Approximate values from a learned model for real and hypothetical materials (not calculations).

| crystal | symmetry | system | functional | result |
|---|---|---|---|---|
| CrThO3 | Cm, monoclinic | at a temperature of 300 K | ML-r2SCAN meta-GGA | lattice thermal conductivity κ_pure of isotopically pure material 5.5 W m⁻¹ K⁻¹ |
| a-Si26.9Sr9.5Ti3.2O42.3N18.1 | - | - | an ML model of a learned potential | mass density ρm 3.17 g/cc |